ZrTaOs (P4/nmm) by ML-r2SCAN => free-carrier plasma frequency 4.66 eV